Machine-learning estimates for known or invented materials:

When Be2B2PN5 (C2) is calculated with ML-r²SCAN, the clamped-ion dielectric permittivity ε(∞) is 4.7.
When amorphous Fe-Ga-Co-B (35 at.% Ga, 13 at.% Co and 7 at.% B, balance Fe) is calculated with ML-r²SCAN (remark: a learned potential made the glass; the modulus is about 15% above a fully relaxed glass's), the elastic modulus (E) is 119 GPa.
We ran ML-r²SCAN on ordered Sr0.5Ca0.5PdGa2 (No. 38) and found that its bulk modulus B is 62 GPa.
When In12Zn8Y7Ca (No. 63) is calculated with ML-r²SCAN, the predicted VBM–CBM gap is 0.0 eV.
When Ac2Ba2As2O9 (No. 187) is calculated with ML-r2SCAN+U, the electron band mass is 0.9 mₑ.
When the (10-10) surface of SrTiSnO4Br2 (P3m1) is calculated with ML-r2SCAN+rVV10, the surface energy is 0.7 J/m².
When Cr3MnFe8O16 (P-4m2) is calculated with ML-r2SCAN+U, the hole eff. mass is 4 mₑ.
When a neutral Va_Ni center in Ni2GaMgPr2Ge4 (No. 216) (Ni-rich) is calculated with ML-r²SCAN, the E_form is 0.8 eV.